Predictions of a model fitted to DFT for materials that may not exist (not simulated directly).

compound	theory	valence band offset of ScPdSb with respect to BiNbO4 [eV]
ScPdSb(110) [F-43m]/BiNbO4(010) [Pnna] heterojunction	ML-r2SCAN+rVV10 with HSE06 band edges	3.36